# ML estimates (not first-principles results)

| formula | theory | valence offset (film less substrate) [eV] |
|---|---|---|
| R-3m Bi2Te2S(0001)/R3m ZrCl2(0001) | ML-r2SCAN+rVV10 with HSE06 band edges | -0.7 |